ML estimates for known or invented materials.

an ML model of a dielectric-dependent hybrid+SOC gives KNbO3/Ba0.5Ca0.5TiO3 on Sr0.5Pb0.5ZrO3(001) (remark: this method failed a lab check) a VBO (KNbO3 − Ba0.5Ca0.5TiO3) of 0.04 eV. ML-r²SCAN+rVV10 with HSE06 band edges gives the gallium phosphide (110)/InGaSb2(100) [zincblende (110)] heterojunction, lattice match 2 a VBO (GaP − InGaSb2) of -0.74 eV. ML-HSE06 gives the barium yttrium gold sulfide BaYAuS3 (space group Cmcm, No. 63) a high-frequency dielectric constant of 6.13. ML-HSE06 gives the sodium yttrium titanium sulfide NaYTiS4 (space group P4/nmm, No. 129) an estimated band-gap energy of 1.21 eV. ML-r2SCAN gives the (0001) surface of NbB2 (space group P6/mmm) a vacuum work function of 5.29 eV. ML-r²SCAN+U predicts that the gallium chromium oxide Ga2Cr2O7 (space group C2/c, No. 15) (remark: without LO-TO splitting) has a highest phonon wavenumber at q = 0 (without LO–TO splitting) of 870 cm-1. ML-r2SCAN predicts that amorphous Ga91Ti9 oxide (remark: a learned potential made the glass) has an energy of formation of -2.32 eV atom⁻¹. ML-r2SCAN gives SrAcAlO4 (space group Cmcm) a K0 of 154 GPa.